Estimated by a model fitted to DFT

Formula & Space group & Case & Theory & Migration barrier [eV] \\
\hline
monoclinic hafnium oxide & P2$_{1}$/c & O-vacancy-assisted migration of O-site N, 1- charge state & ML-predicted r2SCAN meta-GGA & 3.03 \\
TiO2 & P42/mnm & Ni migration by the interstitial mechanism, rutile, charge +3 & ML-r2SCAN meta-GGA & 1 \\
bixbyite indium oxide & Ia$\bar{3}$ & Mo hopping between interstitial positions, 6+ charge state & estimated HSE06 hybrid DFT & 1.82 \\
Y3Al5O12 & Ia-3d & B migration by the interstitial mechanism, garnet, charge +1 & ML-predicted r2SCAN meta-GGA & 1.32 \\
hexagonal lanthanum oxide & P$\bar{3}$m1 & Ni hopping between interstitial positions, 1+ charge state & ML-r2SCAN meta-GGA & 0.67 \\
bixbyite yttrium oxide & Ia$\bar{3}$ & Cl hopping between interstitial positions, 1+ charge state & ML-HSE06 hybrid DFT & 1.78 \\
zincblende zinc selenide & F$\bar{4}$3m & Zn-vacancy-assisted migration of Zn-site Mn, 2- charge state & ML-HSE06 hybrid DFT & 1.4 \\
HfSiO4 & I41/amd & P migration by the vacancy mechanism, zircon-type, on O's site, paired with a vacancy of O, charge +3 & ML-r2SCAN meta-GGA & 2.6 \\
θ-alumina & C2/m & Si hopping between interstitial positions, 2+ charge state & ML-predicted r2SCAN meta-GGA & 0.91 \\
zincblende aluminum arsenide & F$\bar{4}$3m & Al-vacancy-assisted migration of Al-site Ni, 2- charge state & ML-estimated r2SCAN meta-GGA & 1.99 \\
3C-silicon carbide & F$\bar{4}$3m & Lu hopping between interstitial positions, 3+ charge state & surrogate HSE06 hybrid DFT & 2.78 \\
rhombohedral yttrium oxyfluoride & R$\bar{3}$m & Na hopping between interstitial positions, 1+ charge state & ML-estimated HSE06 hybrid DFT & 1.92 \\
β-silicon nitride & P6$_{3}$/m & Ta hopping between interstitial positions, 1+ charge state & ML-predicted r2SCAN meta-GGA & 0.99 \\
fcc platinum & Fm$\bar{3}$m & Pt-vacancy-assisted migration of Pt-site Bi & ML-r2SCAN meta-GGA & 1.54 \\
WSe2 & P63/mmc & vanadium migration by the interstitial mechanism, bulk 2H, charge 0 & ML-r2SCAN meta-GGA & 1.37 \\
zircon-type ZrSiO$_{4}$ & I4$_{1}$/amd & Ga hopping between interstitial positions, 3+ charge state & ML-HSE06 hybrid DFT & 0.32 \\